Output of a DFT surrogate for real and hypothetical materials (not first-principles results):

formula & symmetry & system & theory & ionization potential [eV] \\
\hline
orthorhombic PbZrO$_3$ (PZO) & Amm2 & (1 0 0) surface plane, from the bulk band edges & ML-DFT-r2SCAN & 5.39 \\
SrCa2In6Sn3O18 & C2/m & (001) surface, from the bulk band edges & ML-DFT-r2SCAN & 5.45 \\